Estimated by a model fitted to DFT

surrogate HSE gives Be at the Al position paired with Be at the Al position (Be_Al–Be_Al) in corundum (Al2O3) (remark: shallow levels aren't counted) a charge-state transition level (+/2+) referenced to the VBM of 0.52 eV.
ML-estimated HSE gives Ta at the Hf position paired with Si at the O position (Ta_Hf–Si_O) in ferroelectric orthorhombic HfO2 (remark: shallow levels aren't counted) a charge-state transition level (2-/-) referenced to the VBM of 5.19 eV.
surrogate HSE gives a Ni interstitial paired with a F interstitial (Ni_i–F_i) in monoclinic ZrO2 (remark: shallow levels aren't counted) a charge-state transition level (0/+) referenced to the VBM of 2.42 eV.
ML-HSE predicts that an Al interstitial paired with a missing N atom (Al_i–v_N) in wurtzite AlN (remark: shallow levels aren't counted) has an acceptor ionization energy (-/0) of 5.14 eV.
ML-predicted HSE gives Li at the Si position paired with Ga at the Si position (Li_Si–Ga_Si) in alpha-quartz SiO2 (remark: shallow levels aren't counted) a charge-state transition level (4-/3-) referenced to the VBM of 5.36 eV.